Estimated by a model fitted to DFT

Within surrogate HSE06, an O interstitial complexed with a Te substitutional on Si in 4H-silicon carbide (remark: shallow levels aren't counted) is found to have a (0/2−) defect level above the top of the valence band of 3.03 eV.
A H interstitial complexed with a F interstitial in polar orthorhombic hafnium oxide in Pca2₁, No. 29 was studied in ML-HSE06, where its Eb (> 0 is attractive) for Fᵢ× + Hᵢ• ⇌ (Fᵢ-Hᵢ)• equals 0.2 eV.